Approximate values from a learned model for real and hypothetical materials:

Crystal; Symmetry; Case; Functional; Result
YbBO₃; R3̄c, No. 167; -; ML-r2SCAN; electron Frohlich coupling 8.8
SnAg₂Mg₃; P4/mmm, No. 123; -; ML-r2SCAN; colour CIELAB (L*) 93.0
Ag₃Sb; P4/mmm, No. 123; -; ML-r2SCAN; plasmonic quality −ε1/ε2 at 633 nm 0.29
Ag₂In₂YLiF₁₂; P2₁/c, No. 14; -; ML-r2SCAN+U shifted to the HSE06 gap; birefringence at long wavelengths 0.0152
Be₆NbMg; P4/mmm, No. 123; -; ML-r2SCAN; width of hyperbolic range 0.000 eV
VZr₂C₂; C2/m, No. 12; -; ML-r2SCAN; reflectance (550 nm) 43.9 %
W₂HfO₈; P4/mmm, No. 123; calculated at 300 K; ML-r2SCAN; frequency below which heat is carried (50%) 53.4 cm-1
SrCrHfN4; P21/m; -; ML-r2SCAN+SOC; conduction spin splitting coefficient α 0.0000 eV Å